Estimates, from a fitted model

For each compound: ML-estimated S-wave velocity [km/s]; ML-estimated Young's modulus [gigapascals]
BrO10Sm5: 2.8, 150
P2PrRu3: 3.1, 220
FeGeSe3: 1.9, 50
Si0.25Pt0.75C1.017B0.015: 2.4, 150
CsDyO2: 2.5, 120
Ge3Ni2O8: 3.7, 210
Y0.95Sc0.05B5.9: 4.7, 200
GaLa4S9Sb: 2.4, 70